{"formula": "BaCoS2", "sg": "P21/m, no. 11", "xc": "ML-r²SCAN+U", "remark": "without LO-TO splitting", "top zone-centre optical mode [cm⁻¹]": 356}
{"formula": "SrMoAsO6", "sg": "P-31c, no. 163", "xc": "ML-r²SCAN+U", "remark": "without LO-TO splitting", "top zone-centre optical mode [cm⁻¹]": 743}
{"formula": "GdLuO3", "sg": "P63cm, no. 185", "xc": "ML-r2SCAN", "remark": "without LO-TO splitting", "top zone-centre optical mode [cm⁻¹]": 628}
{"formula": "ScO(OH)", "sg": "P21/m, no. 11", "xc": "ML-HSE06", "remark": "without LO-TO splitting", "top zone-centre optical mode [cm⁻¹]": 3699}
{"formula": "ordered Ba0.5Sr0.5Cu2V2O8", "sg": "I-42d, no. 122", "xc": "ML-r2SCAN", "remark": "without LO-TO splitting", "top zone-centre optical mode [cm⁻¹]": 929}
{"formula": "YGe2Mg", "sg": "Fm-3m", "xc": "ML-r2SCAN", "remark": "without LO-TO splitting", "top zone-centre optical mode [cm⁻¹]": 238}
{"formula": "BaMgCdCl6", "sg": "P31m, no. 157", "xc": "ML-r²SCAN+rVV10", "remark": "without LO-TO splitting", "top zone-centre optical mode [cm⁻¹]": 303}
{"formula": "FeH2P3O10", "sg": "P21/c, no. 14", "xc": "ML-r2SCAN", "remark": "without LO-TO splitting", "top zone-centre optical mode [cm⁻¹]": 2972}
{"formula": "Si2O3", "sg": "C2/c", "xc": "ML-PBEsol+U", "remark": "without LO-TO splitting", "top zone-centre optical mode [cm⁻¹]": 1112}
{"formula": "ordered Hf0.5Zr0.5O2", "sg": "P21/c, no. 14", "xc": "ML-r2SCAN", "remark": "without LO-TO splitting", "top zone-centre optical mode [cm⁻¹]": 791}
{"formula": "Sr6Te2As6O25", "sg": "P21/c, no. 14", "xc": "ML-r2SCAN", "remark": "without LO-TO splitting", "top zone-centre optical mode [cm⁻¹]": 927}
{"formula": "GaGe3N5", "sg": "Pnma, no. 62", "xc": "ML-r²SCANh", "remark": "without LO-TO splitting", "top zone-centre optical mode [cm⁻¹]": 970}
{"formula": "YGaMoO6", "sg": "P42nm, no. 102", "xc": "ML-r2SCAN", "remark": "without LO-TO splitting", "top zone-centre optical mode [cm⁻¹]": 826}
{"formula": "NiGeO3", "sg": "Pc, no. 7", "xc": "ML-r²SCAN+U", "remark": "without LO-TO splitting", "top zone-centre optical mode [cm⁻¹]": 775}
{"formula": "BaLaFeSnO6", "sg": "P21, no. 4", "xc": "ML-r²SCAN+U", "remark": "without LO-TO splitting", "top zone-centre optical mode [cm⁻¹]": 712}
{"formula": "FrLi2As", "sg": "Pmmn, no. 59", "xc": "ML-r2SCAN", "remark": "without LO-TO splitting", "top zone-centre optical mode [cm⁻¹]": 422}
{"formula": "SrGa4O7", "sg": "P-1, no. 2", "xc": "ML-r²SCANh", "remark": "without LO-TO splitting", "top zone-centre optical mode [cm⁻¹]": 841}
{"formula": "La4Ga6O15", "sg": "Ima2", "xc": "ML-r²SCANh", "remark": "without LO-TO splitting", "top zone-centre optical mode [cm⁻¹]": 784}
{"formula": "NaAuSn2Cl6", "sg": "Pa-3, no. 205", "xc": "ML-HSEsol", "remark": "without LO-TO splitting", "top zone-centre optical mode [cm⁻¹]": 307}
{"formula": "SrGeN2", "sg": "P21/c, no. 14", "xc": "ML-r2SCAN", "remark": "without LO-TO splitting", "top zone-centre optical mode [cm⁻¹]": 841}
{"formula": "LiBaLaMoO6", "sg": "P1, no. 1", "xc": "ML-r2SCAN", "remark": "without LO-TO splitting", "top zone-centre optical mode [cm⁻¹]": 813}
{"formula": "SPdGa5", "sg": "P6222, no. 180", "xc": "ML-r2SCAN", "remark": "without LO-TO splitting", "top zone-centre optical mode [cm⁻¹]": 282}
{"formula": "Mn3BaS8", "sg": "R-3m, no. 166", "xc": "ML-r²SCAN+rVV10", "remark": "without LO-TO splitting", "top zone-centre optical mode [cm⁻¹]": 388}
{"formula": "LaScMnGa2Se7", "sg": "Amm2, no. 38", "xc": "ML-r2SCAN", "remark": "without LO-TO splitting", "top zone-centre optical mode [cm⁻¹]": 290}
{"formula": "RhVO4", "sg": "I41/amd, no. 141", "xc": "ML-r2SCAN", "remark": "without LO-TO splitting", "top zone-centre optical mode [cm⁻¹]": 914}
{"formula": "LiZnBe5BO8", "sg": "P-42m", "xc": "ML-r2SCAN", "remark": "without LO-TO splitting", "top zone-centre optical mode [cm⁻¹]": 1000}
{"formula": "BaIn2Te4", "sg": "Cmc21, no. 36", "xc": "ML-r²SCAN+rVV10", "remark": "without LO-TO splitting", "top zone-centre optical mode [cm⁻¹]": 189}
{"formula": "LiAlGe2Se4", "sg": "P21/c", "xc": "ML-r2SCAN", "remark": "without LO-TO splitting", "top zone-centre optical mode [cm⁻¹]": 397}
{"formula": "perovskite LiNiH3", "xc": "ML-r2SCAN", "remark": "without LO-TO splitting", "top zone-centre optical mode [cm⁻¹]": 1402}
{"formula": "NaYF4", "sg": "Cmcm, no. 63", "xc": "ML-r2SCAN", "remark": "without LO-TO splitting", "top zone-centre optical mode [cm⁻¹]": 520}
{"formula": "ordered PbHf0.75Ti0.25S3", "sg": "Cm, no. 8", "xc": "ML-HSE06", "remark": "without LO-TO splitting", "top zone-centre optical mode [cm⁻¹]": 380}
{"formula": "HfTa(AsO4)3", "sg": "R3c, no. 161", "xc": "ML-r2SCAN", "remark": "without LO-TO splitting", "top zone-centre optical mode [cm⁻¹]": 1085}